Rough figures, taken from calculations and perturbed at random

aluminium nitride, nearest-neighbor H<sub>i</sub>–O<sub>N</sub> pair; approximate DFT-HSE06; E<sub>b</sub> (E<sub>F</sub> at the CBM, positive means attraction): 0.2 eV
indium gallium zinc oxide in P2/m, no. 10, La<sub>i</sub> diffusion, ordered crystalline, q = +3; approximate DFT-r2SCAN (remark: In r2SCAN another form that isn't compact lies up to 0.5 eV below the one that the barrier counts from); migration barrier along [0 1 0]: 2.25 eV
gallium mononitride, nearest-neighbor Fe<sub>Ga</sub>–As<sub>N</sub> pair; approximate DFT-HSE06; E<sub>b</sub> (neutral defects, positive means attraction): 0.06 eV
titanium(IV) oxide in P4<sub>2</sub>/mnm, no. 136, Pd<sub>i</sub> diffusion, rutile, q = +2; approximate DFT-r2SCAN; migration barrier along [0 0 1]: 0.99 eV
zinc-blende GaAs in F-43m, B on Ga's site next to Cu on Ga's site; approximate DFT-HSE06; E<sub>b</sub> (E<sub>F</sub> at midgap, positive means attraction): 0.48 eV
rutile germanium(IV) oxide, nearest-neighbor H<sub>i</sub>–F<sub>O</sub> pair; approximate DFT-HSE06 (remark: at or just beyond a band edge in HSE06); (+2/0) charge transition level above the VBM: 4.11 eV
hafnium(IV) oxide in Pca2<sub>1</sub>, no. 29, nearest-neighbor V<sub>O</sub>–C<sub>O</sub> pair; approximate DFT-HSE06 (remark: the host may rearrange around C_O–v_O(+6); C_O–v_O(+6) may not be converged); (+6/+3) charge transition level above the VBM: 2.8 eV
beta-Ga2O3 in C2/m, S on O's site next to a vacancy of O; approximate DFT-HSE06; E<sub>b</sub> ((S<sub>O</sub>–V<sub>O</sub>)<sup>+4</sup> from S<sub>O</sub><sup>+2</sup> + V<sub>O</sub><sup>+2</sup>, positive means attraction): -0.43 eV